{"compound": "amorphous hafnium tin oxide (Hf0.72Sn0.28O2)", "method": "ML-r2SCAN+rVV10", "remark": "a learned potential made the glass", "ΔE_form [eV atom⁻¹]": -3.15}
{"compound": "tetragonal TiCuSb", "space_group": "I4/mmm, no. 139", "method": "ML-r²SCAN", "predicted bandgap [eV]": 0.00}
{"compound": "orthorhombic Nb8V8CrAu", "space_group": "Cmm2, no. 35", "method": "ML-r²SCAN", "shear modulus G [GPa]": 46.2}
{"compound": "monoclinic Rb2CeSb2Se6", "space_group": "C2/m, no. 12", "method": "ML-r2SCAN+rVV10", "effective mass (holes) [m_e]": 1.17}
{"compound": "orthorhombic Sr2Cu5Al5", "space_group": "Amm2, no. 38", "system": "(115) surface", "method": "ML-r²SCAN", "workfunction [eV]": 3.58}
{"compound": "amorphous gallium germanium tin silicon oxide (Ge/(Ga+Ge+Sn+Si) = 0.27, Sn/(Ga+Ge+Sn+Si) = 0.22, Si/(Ga+Ge+Sn+Si) = 0.18)", "method": "ML-r2SCAN with HSE06's shift", "remark": "a learned potential made the glass; this method failed a lab check", "predicted Tauc optical gap [eV]": 3.51}
{"compound": "W(100)–monolayer α-In2Se3 (tetrahedral In down) interface", "method": "ML-r2SCAN+rVV10", "Wad (unrelaxed) [J/m^2]": 5.56}
{"compound": "orthorhombic Y5ZrPt6", "space_group": "Immm, no. 71", "system": "(011) surface", "method": "ML-r²SCAN", "workfunction [eV]": 3.12}
{"compound": "tetragonal Cu2Zn3S4", "space_group": "P-4m2, no. 115", "method": "ML-r2SCAN+rVV10", "E_f [eV atom⁻¹]": -0.66}
{"compound": "orthorhombic ScRhSn2", "space_group": "Cmcm, no. 63", "system": "(112) surface", "method": "ML-r²SCAN", "E_ads of NH3 (r2SCAN) [eV]": -1.09}
{"compound": "trigonal Ga2BAsS2", "space_group": "P3m1, no. 156", "method": "ML-r2SCAN+rVV10", "electron effective mass m* [m_e]": 0.43}
{"compound": "a-ZrO2–Sb3Pd interface, interfacial oxygen 7 nm⁻²", "method": "ML-r²SCAN", "remark": "a learned potential made the glass; this method failed a lab check", "gate electrode EWF [eV]": 5.20}
{"compound": "amorphous Fe–Co–B (47 at.% Fe, 7 at.% Co and 46 at.% B)", "method": "ML-r²SCAN", "remark": "a learned potential made the glass", "ΔE_form [eV atom⁻¹]": -0.03}
{"compound": "cubic LaCr3Sb3Pd9Ru", "space_group": "I-43m, no. 217", "method": "ML-r²SCAN", "compression modulus [GPa]": 135}
{"compound": "PdGa(100) on PtO2(110) (Pca2_1), fit 2", "method": "ML-r2SCAN+rVV10 with HSE06 band edges", "remark": "this method failed a lab check", "n-type Schottky barrier [eV]": 0.99}
{"compound": "Sn(100)–monolayer WSSe (Se side down) interface", "method": "ML-r2SCAN+rVV10 with HSE06 band edges", "remark": "this method failed a lab check", "n-type Schottky barrier [eV]": 1.04}